# Output of a DFT surrogate for known or invented materials (not simulated directly)

Ta alloyed with Te (T = 550 K) by ML-r²SCAN -> segregation free energy at grain boundaries (ΔF_seg) -0.96 eV
Au alloyed with Hg (T = 800 K) by ML-r²SCAN -> segregation free energy at grain boundaries (ΔF_seg) -0.25 eV